Machine-learning estimates, not calculations

4H-carborundum, Ge-S pair (Ge_Si–S_Si) by ML-predicted DFT-HSE06 → pairing energy (Fermi level at the conduction band minimum, energy released on pairing) 0.04 eV
monoclinic hafnium dioxide, vacancy-Li pair (Va_O–Li_i) by estimated DFT-HSE06 (remark: shallow levels aren't counted) → trap level Et − Ev (0/-) 5.16 eV
theta-aluminium oxide, Sr-F pair (Sr_Al–F_i) by surrogate DFT-HSE06 (remark: shallow levels aren't counted) → trap level Et − Ev (+/0) 0.53 eV
tetragonal zirconium oxide [P4_2/nmc], Y hopping between interstitial positions, charge state +3 by estimated DFT-HSE06 → migration barrier 2.46 eV
zinc monoxide, Ga-Zr pair (Ga_O–Zr_Zn) by estimated DFT-HSE06 → pairing energy (neutral pair from neutral constituents, energy released on pairing) 3 eV
wurtzite GaN [P63mc], As on N's site next to Ni on Ga's site by ML-estimated DFT-HSE06 (remark: shallow levels aren't counted) → trap level Et − Ev (+/0) 0.9 eV